Compound, Space group, System, Functional, Remark, Result
R-3m TlErS2(0001) on top of F-43m GaAs(110), -, -, ML-r2SCAN+rVV10 with HSE06 band edges, 4f levels left out, valence-band offset (TlErS2 minus GaAs) 0.72 eV
CsGdTl2ZnSn2S6, Cc, -, ML-DFT (r2SCAN), -, estimated band gap 1.87 eV
"germanium-tellurium-selenium glass (19 at.% Ge, 32 at.% Te and 49 at.% Se)", -, -, ML-r2SCAN with HSE06's shift, a learned potential made the glass; this method failed a lab check, estimated Tauc band gap 1.11 eV
Sr2GeO4 (strontium orthogermanate), P-3m1, -, ML-DFT (r2SCAN), -, optical dielectric constant 3.05
Zr(0001)/Ta2C(01−11) (anti-CdI2 type) interface, -, -, ML-r2SCAN+rVV10, this method failed a lab check, ideal work of separation (W_sep) 4.10 J m⁻²
CsYSnTe3, P21/m, -, ML-hybrid DFT (HSE06), -, estimated band gap 1.36 eV
"IrNi gate on ZrO2, with 7 interfacial O atoms per nm²", -, -, ML-DFT (r2SCAN), a learned potential made the glass; this method failed a lab check, effective work function of the metal on the dielectric 5.53 eV
YBi2O4I, Fddd, "H interstitial (H_i), in the growth environment that most promotes this defect", ML-r2SCAN with HSE06 band edges, further charges may be stable, formation energy with the Fermi level at midgap 0.53 eV
Fe/4H-SiC(0001) stack, -, -, ML-r2SCAN with HSE06 band edges, this method failed a lab check, electron injection barrier 1.37 eV
largely disordered Sc3W on amorphous ZrO2 with 2 O/nm² between them, -, -, ML-DFT (r2SCAN), a learned potential made the glass; this method failed a lab check, effective work function of the metal on the dielectric 3.47 eV
LuAgAs2(111) surface, P4/nmm, -, ML-DFT (r2SCAN), -, surface formation energy 0.86 J m⁻²
amorphous SiO2/HfO2 with an oxide layer of 50% Sc and 50% In, -, -, ML-DFT (r2SCAN), a learned potential made the glass; this method failed a lab check; the HfO2 is largely crystalline, V_t shift -0.118 V
KTl7Fe8F24, Cmmm, -, ML-r2SCAN+U, -, hole effective mass m_h* 33 mₑ
Ca6Au3Li, P21/m, "Au/Li site exchange, charge: 0", ML-DFT (r2SCAN), -, formation energy of a close antisite pair 0.12 eV
NaLi3WO5, P-1, "Na antisite on the Li site (NaLi), in the growth environment that most promotes this defect", ML-r2SCAN with HSE06 band edges, further charges may be stable, formation energy with the Fermi level at midgap 0.25 eV
La(111)/ZrSiO4(101) (zircon type) interface, -, -, ML-r2SCAN+rVV10 with HSE06 band edges, -, electron injection barrier 1.69 eV
TmCr2B2(103) surface, I4/mmm, -, ML-DFT (r2SCAN), -, WF 3.83 eV
P-6m2 InSe(0001) on top of C2/m In2Ge2O7(110), -, -, ML-r2SCAN+rVV10 with HSE06 band edges, -, valence-band offset (InSe minus In2Ge2O7) 2.75 eV
ordered HgTe0.25Se0.75, P-43m, -, ML-DFT (r2SCAN), -, rigidity modulus 13.3 GPa
Nb5NiC6, Pmm2, -, ML-DFT (r2SCAN), -, K_0 292 GPa
CrTi2S7 bilayer, -, -, ML-r2SCAN+rVV10, this method failed a lab check, interfacial work of separation 0.351 J m⁻²
"gallium-silicon-tellurium-selenium glass (8 at.% Ga, 18 at.% Si, 58 at.% Te and 16 at.% Se)", -, -, ML-r2SCAN+D3, a learned potential made the glass, estimated band gap excluding tail states 1.21 eV
Sr3KRhO6, R-3c, "Sr/K site exchange, charge: 0", ML-DFT (r2SCAN), -, formation energy of a close antisite pair 0.82 eV
IGZO glass (Zn:In:Ga = 37:33:30), -, -, ML-DFT (r2SCAN), a learned potential made the glass, low-frequency dielectric constant 13.7
glassy Mo3Y (2.488 g/cc), -, -, ML-r2SCAN+rVV10, a learned potential made the glass, Young's modulus 108 GPa
Si24.6B15.1O37.4N22.9 glass, -, -, ML-DFT (r2SCAN), a learned potential made the glass, low-frequency dielectric constant 4.82
Ba-doped ZrO2 glass (23 cation % Ba), -, -, ML-DFT (r2SCAN), a learned potential made the glass, low-frequency dielectric constant 20.2
MnPtHfO6, P42nm, -, ML-r2SCAN+U, -, effective mass of electrons 0.96 mₑ
La3In4, Cmcm, "In_i migration, path: the easiest", ML-r2SCAN on a learned potential's paths, -, migration energy barrier 0.45 eV
WS2 (tungsten(IV) sulfide), P63/mmc, N-on-S substitution (NS), ML-r2SCAN+rVV10 with HSE06 band edges, further charges may be stable, acceptor ionization energy (0/-1) 0.15 eV
SrSnO3/La0.5Y0.5ScO3 on SrTiO3(001), -, -, an ML model of a dielectric-dependent hybrid+SOC, this method failed a lab check, conduction-band offset (La0.5Y0.5ScO3 minus SrSnO3) 2.53 eV
C2/m CuAl(11-2)/P-4m2 InGaAs2(112) [zincblende (110)], -, -, ML-r2SCAN+rVV10 with HSE06 band edges, this method failed a lab check, electron injection barrier 0.05 eV